TbTa2O6 [C2/m] was studied in ML-DFT-r2SCAN, where its Poisson coefficient equals 0.305.